Estimates for ideal, clean interfaces

Calculations on a SrSn(001)/MnIr(112) junction with estimated r2SCAN+rVV10 yield a separation work of 2.25 J/m^2.
Calculations on a TaRu(111)/CoGa3(111) junction with estimated r2SCAN+rVV10 yield a separation work of 4.07 J/m^2.
With estimated r2SCAN+rVV10, we obtain for I4/mcm Co2B(110) on P4/nmm PrOI(001) (remark: this method failed a lab check: work of separation) a separation work of 0.63 J/m^2.
With estimated r2SCAN+rVV10, we obtain for a Mo3Ga(100)/TaO2(100) junction a separation work of 2.61 J/m^2.
With estimated r2SCAN+rVV10, we obtain for a Zn2SnO4(010) [spinel (110)]/InAs(110) junction a separation work of 1.54 J/m^2.
Calculations on Ce(001) bonded to TiO2(001) (anatase structure) with estimated r2SCAN+rVV10 (remark: this method failed a lab check: a work of adhesion's change between two substrates) yield an ideal work of separation (W_sep) of 2.55 J/m^2.
Calculations on a Ti3AlN(110)/Cr2AlC(10-10) junction with estimated r2SCAN+rVV10 yield a separation work of 3.48 J/m^2.
With estimated r2SCAN+rVV10, we obtain for Fd-3m LaNi2(100) on R-3m MoB2(01-12) a separation work of 3.62 J/m^2.
With estimated r2SCAN+rVV10, we obtain for a RuAl(100)/DyNiSb(100) junction (remark: this method failed a lab check: work of separation) a separation work of 3.69 J/m^2.
Calculations on Fm-3m ScB12(110) on Cmcm CaPtO3(110) with estimated r2SCAN+rVV10 (remark: this method failed a lab check: work of separation) yield a separation work of 4.79 J/m^2.
Calculations on Cmcm TiSi2(021) on P6/mmm BaAg5(11-21) with estimated r2SCAN+rVV10 yield a separation work of 1.89 J/m^2.
With estimated r2SCAN+rVV10, we obtain for Fd-3m YIr2(110) on P21/m ZrS3(001) (remark: this method failed a lab check: work of separation) a separation work of 2.23 J/m^2.